1. Hf3CoRu2 (P4/mmm, tetragonal): ML-DFT-r2SCAN plasma frequency 3.9 eV
2. VMo5Si2 (P-4m2, tetragonal): ML-DFT-r2SCAN plasma frequency 4.8 eV